Surrogate-model predictions

Compound & Theory & Remark & Work of separation [J/m²] \\
\hline
SmRh (100) [Pm-3m]/SrZn2P2 (0001) [P-3m1] & ML-r²SCAN+rVV10 & this method failed a lab check: work of separation & 2.57 \\
LaNi2 (100) [Fd-3m]/Pt3Ge2 (101) [Pnma] & ML-r²SCAN+rVV10 & - & 3.06 \\
Fe4N (111) [Pm-3m]/RuAs2 (010) [Pnnm] & ML-r²SCAN+rVV10 & this method failed a lab check: work of separation & 3.1 \\
NiSb (10-11) [P63/mmc]/ScS (100) [Fm-3m] & ML-r²SCAN+rVV10 & - & 1.85 \\
P63/m Nb3Se4(10-10) on Pnma Sr3SiO(100) & ML-r²SCAN+rVV10 & this method failed a lab check: work of separation & 1.19 \\
TiB (101) [Pnma]/Cs2SnCl6 (111) [Fm-3m] & ML-r²SCAN+rVV10 & this method failed a lab check: work of separation & 2.32 \\
RuAl(110) on SrMoO4(112) (scheelite structure) & ML-r²SCAN+rVV10 & this method failed a lab check: a work of adhesion's change between two substrates & 0.82 \\
LuMg (110) [Pm-3m]/MgNb2O6 (100) [Pbcn] & ML-r²SCAN+rVV10 & this method failed a lab check: work of separation & 2.43 \\
SrNbO3 (010) [Pnma]/HfSiS (001) [P4/nmm] & ML-r²SCAN+rVV10 & - & 1.2 \\
Ru (10-10) [P63/mmc]/NbBO4 (100) [I41/amd] & ML-r²SCAN+rVV10 & this method failed a lab check: work of separation & 1.54 \\
Ir (100) [Fm-3m]/Ti2O3 (11-20) [R-3c] & ML-r²SCAN+rVV10 & - & 3.12 \\
NiGe (101) [Pnma]/ZrW2 (110) [Fd-3m] & ML-r²SCAN+rVV10 & - & 4.26 \\
R-3c LaCuO3(01-12) on I4/mmm WSi2(110) & ML-r²SCAN+rVV10 & - & 4.35 \\
TbPO4 (110) [I41/amd]/BaHfN2 (001) [P4/nmm] & ML-r²SCAN+rVV10 & - & 0.7 \\
MnS (100) [Fm-3m]/Ca2Ta2O7 (100) [Fd-3m] & ML-r²SCAN+rVV10 & - & 0.87 \\
RuTe2 (110) [Pa-3]/NaAlF4 (010) [Cmcm] & ML-r²SCAN+rVV10 & - & 0.21 \\
P-3m1 Ge2As2Te5(0001) on Fm-3m ZrO2(110) & ML-r²SCAN+rVV10 & - & 0.5 \\
P4/mmm CoPt(001) on F-43m CdTe(100) & ML-r²SCAN+rVV10 & this method failed a lab check: work of separation & 2.03 \\
P-3m1 Sc2C(0001) on P-3m1 Ti2O(01-11) & ML-r²SCAN+rVV10 & - & 2.45 \\
FeNi (001) [P4/mmm]/YP (100) [Fm-3m] & ML-r²SCAN+rVV10 & - & 2.3 \\
Cu(111) on Al2SiO5(001) (andalusite structure) & ML-r²SCAN+rVV10 & this method failed a lab check: a work of adhesion's change between two substrates & 0.79 \\
Ce (111) deposited on TiAl-terminated Ti3AlN (111) (antiperovskite type) & ML-r²SCAN+rVV10 & this method has passed no lab check, and failed one on pairs that react & 2.85 \\
P63/mmc AlTi4N3(0001) on Pca21 PtGeSe(010) & ML-r²SCAN+rVV10 & this method failed a lab check: work of separation & 3.25 \\
B13C2 (01-12) [R-3m]/Ba3V2O8 (0001) [R-3m] & ML-r²SCAN+rVV10 & this method failed a lab check: work of separation & 1.22 \\
Ra (110) [Im-3m]/ZnF2 (100) [P42/mnm] & ML-r²SCAN+rVV10 & this method failed a lab check: work of separation & 1.57 \\
Rh (110) [Fm-3m]/Ir2Si (010) [Pnma] & ML-r²SCAN+rVV10 & - & 4.62 \\
K2Te (110) [Fm-3m]/PbZrO3 (100) [Pbam] & ML-r²SCAN+rVV10 & - & 0.65 \\
SrWO4 (001) [I41/a]/BaSb2O6 (10-11) [P-31m] & ML-r²SCAN+rVV10 & - & 1 \\
LuMg (100) [Pm-3m]/Cd (10-11) [P63/mmc] & ML-r²SCAN+rVV10 & - & 2.42 \\
Ca2AsI (10-14) [R-3m]/CuSbS2 (001) [Pnma] & ML-r²SCAN+rVV10 & - & 0.68 \\
BaO2 (001) [I4/mmm]/Cu2WS4 (001) [I-42m] & ML-r²SCAN+rVV10 & - & 0.4 \\
Cr (111) [Im-3m]/Li2Te (111) [Fm-3m] & ML-r²SCAN+rVV10 & this method failed a lab check: work of separation & 1.26 \\